Compound; Space group; System; Method; Result
Pd2SbSn; P-6m2; (11-20) surface; ML-r2SCAN+rVV10; γ_surf 1.2 J/m2
AgIr7N16; P1, No. 1; neutral nitrogen vacancy, N-rich limit; ML-r2SCAN; formation energy -0.1 eV
CsAgHfSe2S; Pnma, No. 62; -; ML-r2SCAN+rVV10; G-modulus 21 GPa
Ca4LaFeCu4WO13; C2/m, No. 12; -; ML-HSE06+D3; clamped-ion dielectric permittivity ε(∞) 5.1